Estimates for ideal, clean interfaces

estimated r2SCAN+rVV10 run on Os(10-11) covered by HfIr3(100) finished: work of separation W_sep = 6.15 J/m²